Learned estimates of DFT results for known or invented materials (not simulated directly).

Bi4PtRhY2 (Amm2, orthorhombic) / ML-DFT (r2SCAN) / plasma frequency: 3.40 eV